{"formula": "Au4CuRh3", "sg": "Pmm2", "xc": "ML-r²SCAN", "formation enthalpy [eV atom⁻¹]": 0.08}
{"formula": "As5La6S", "sg": "P3_112", "xc": "ML-r2SCAN+rVV10", "formation enthalpy [eV atom⁻¹]": -1.97}
{"formula": "CoHfV", "sg": "Imma", "xc": "ML-r²SCAN", "formation enthalpy [eV atom⁻¹]": -0.20}
{"formula": "Mo5Pd2Ti13", "sg": "Pmmn", "xc": "ML-r²SCAN", "formation enthalpy [eV atom⁻¹]": -0.19}
{"formula": "Mg4Te3Se", "sg": "Pmm2", "xc": "ML-HSE06+D3", "formation enthalpy [eV atom⁻¹]": -1.09}
{"formula": "Hf11N12", "sg": "P-3m1", "xc": "ML-r²SCAN", "formation enthalpy [eV atom⁻¹]": -1.85}
{"formula": "ordered CaMg0.5Zn2.5", "sg": "Cmcm", "xc": "ML-r²SCAN", "formation enthalpy [eV atom⁻¹]": -0.22}
{"formula": "Ge2PtY3Zn3", "sg": "P-62m", "xc": "ML-r²SCAN", "formation enthalpy [eV atom⁻¹]": -0.86}